# Values estimated by a neural network for possibly hypothetical materials (not simulated directly)

## Ta(110) on CeO2(111) (fluorite structure)
ML-r²SCAN+rVV10 results
remark: this method failed a lab check
work of separation: 2.9 J/m2

## Ba(110) bonded to IrO₂(110)
ML-r²SCAN+rVV10 results
remark: this method failed a lab check
work of separation: 3.5 J/m2

## Nb(110) bonded to Sb₂O₃(100)
ML-r²SCAN+rVV10 results
remark: this method failed a lab check
work of separation: 1.1 J/m2

## Ir(111) bonded to Co-terminated CoSi(111)
ML-r²SCAN+rVV10 results
remark: this method failed a lab check
work of separation: 4.1 J/m2